These notes report only estimates from a machine-learned model of what the named methods would give, not calculations or measurements. Some random noise has been added.

Turning to TiN (001) bonded to α-cristobalite-type SiO2 (001) with 14.6 atoms of N per square nanometre in between (remark: this method failed a lab check: a work of adhesion's change between two substrates), the ML-predicted r2SCAN+rVV10 work of adhesion (energy per area to part the interface into relaxed surfaces, leaving the impurity where the energy is lower) amounts to 1.3 J/m².
Next is a defect pair of Br substituting for Te and Nb in an interstitial position (Br_Te–Nbᵢ) in cubic ZnTe, where ML-predicted DFT-HSE06 puts the binding energy (positive if they attract) (between neutral defects) at about 0.2 eV.
ML-predicted DFT-r2SCAN predicts the relaxed film-substrate work of separation for Au (111)/Pt-ended PtCoO2 (0001) with 6.3e14 Cl atoms per square centimetre between film and substrate (remark: not checked against measurements) to be 0.10 J/m².
The ML-predicted DFT-HSE06 number for the association energy (neutral defects, positive = bound) of a complex of the Cr interstitial and the Hf interstitial (Cr_i–Hf_i) in wurtzite beryllium oxide (P6_3mc, hexagonal) is 0.3 eV.
For reference, the ML-predicted r2SCAN+rVV10 work of separation after relaxation for Ru (0001) bonded to rutile-type TiO2 (110) with 0.75 ML of Cr in between (remark: this method failed a lab check: a work of adhesion's change between two substrates) is 3.4 J/m².
What does ML-predicted DFT-r2SCAN give for the interface segregation energy (referenced to the dopant inside the semiconductor, negative if the best interface site attracts it) of one Ag atom in an interstitial position at the buried interface of Hf5Ge3-covered SiGe (001) (remark: an idealized interface)? -2.2 eV.
Estimated binding energy E_b (neutral defects, positive = bound) for niobium at the aluminum position neighboring fluorine in an interstitial position in rhombohedral AlLaO₃ (ML-predicted DFT-HSE06): 5.7 eV.
If you need the interface segregation energy for a substitutional Se atom where Tl meets Si (001) (remark: an idealized interface), ML-predicted DFT-r2SCAN gives about -3.1 eV.
The ML-predicted r2SCAN+rVV10 value of the relaxed work of adhesion for Mg-ended MgB2 (0001) covered first with 0.25 ML of F and then with AgMg (110) (remark: this method has passed no lab check, and failed one on pairs that react) is 1.7 J/m².
Q: What is the ML-predicted DFT-HSE06 binding energy of the complex for neutral defects (positive = bound) for the Nb-Si pair (Nb(i)–Si(Ge)) in diamond-cubic germanium (#227)? A: 0.36 eV.
We consider Zr on Zn's site next to interstitial S in InGaZnO4 (P2/m, an ordered alloy), for which the ML-predicted DFT-HSE06 pair binding energy (neutral defects, energy released on pairing) is about 2.65 eV.
[ML-predicted DFT-HSE06] The binding energy (positive if they attract) (between neutral defects) for the (Hf_{i} + La_{Si}) complex in Si-I is 2.8 eV.
The ML-predicted DFT-HSE06 number for the Eb for neutral pair from neutral constituents (> 0 is attractive) of the Ta-Cr pair (Ta_Si–Cr_i) in diamond cubic Si (Fd-3m, No. 227) is about 1.4 eV.
Note on a single B interstitial where VSi2 meets Ge (110) (remark: an idealized interface): interface segregation energy (lowest-energy interface site minus semiconductor bulk site) with ML-predicted DFT-r2SCAN is -3.1 eV.
Evaluating the complex binding energy (neutral pair from neutral constituents, positive if bound) for the beryllium–niobium complex (Be(Si)–Nb(Ge)) in zinc-blende Si0.5Ge0.5 (an ordered alloy) with ML-predicted DFT-HSE06 gives 1.7 eV.
